Learned estimates of DFT results for materials that may not exist (not calculations)

Compound; Space group; System; Method; Remark; Result
PuPb4F10; C2/m; -; ML-r2SCAN+U; -; ΔH_f -2.94 eV/atom
RbBCl3; Pnnm; -; ML-r2SCAN+rVV10; -; effective hole mass 4.8 m0
CoMgP; Pnma; (001) facet; ML-DFT (r2SCAN); -; E_vac − E_F 3.25 eV
amorphous Si53V35Fe12 oxide; -; -; ML-hybrid DFT (HSE06); a learned potential made the glass; estimated bandgap with tail states 4.38 eV